compound & space group & theory & states at the Fermi level [per eV per atom] \\
\hline
Cr2In5Si6Ni4Sn4Ir2 & R3m, No. 160 & ML-r²SCAN & 0.28 \\
Y6GaP2 & P21/c, No. 14 & ML-r2SCAN+rVV10 & 0.53 \\
Hf2MnCuSn2 & P3m1, No. 156 & ML-r²SCAN & 0.40 \\
Ru2MoIn & P4/mmm, No. 123 & ML-r²SCAN & 0.7 \\
Sn2Rh3Ir3 & Pm & ML-r²SCAN & 0.69 \\
La2Pt4ZnGa & P-3m1 & ML-r²SCAN & 0.39 \\
Al3Zn4Rh2Au9 & I4mm, No. 107 & ML-r²SCAN & 0.32 \\
La4MgZn & Im-3m & ML-r²SCAN & 1.1 \\
Sc2Ni6P5 & I4/mmm & ML-r²SCAN & 0.44 \\
Nd3Sn3Ga & Cmcm & ML-r²SCAN & 0.49 \\
LaRh2Ge3 & I4/mmm, No. 139 & ML-r²SCAN & 0.51 \\
Mn2V6Co9B14 & Immm, No. 71 & ML-r²SCAN & 0.44 \\
V7Cr7In2 & I4/mmm, No. 139 & ML-r²SCAN & 0.71 \\
Nd2RhSn3 & P6/mmm, No. 191 & ML-r²SCAN & 0.49 \\
La2CoGaS & P4/mmm, No. 123 & ML-r2SCAN+rVV10 & 0.44 \\
Ba5VAg2 & P-4m2, No. 115 & ML-r²SCAN & 0.8 \\
Cu11Ir4S24 & I41/a, No. 88 & ML-r²SCAN & 0.43 \\
Co4Al3Sn & Pmmm, No. 47 & ML-r²SCAN & 0.26 \\
SrMgRh4 & F-43m, No. 216 & ML-r²SCAN & 1.0 \\
Ca14Sc4Ti21Ga31Si & P1, No. 1 & ML-r²SCAN & 0.43 \\
CoNi6N & R-3 & ML-r²SCAN & 0.9 \\
Ca6La5Mg7Ga7Pd12 & Cmmm, No. 65 & ML-r²SCAN & 0.54 \\
Mg4Zr3N7 & Amm2 & ML-r²SCAN & 0.22 \\
PtZn2 & I4/mmm, No. 139 & ML-r²SCAN & 0.26 \\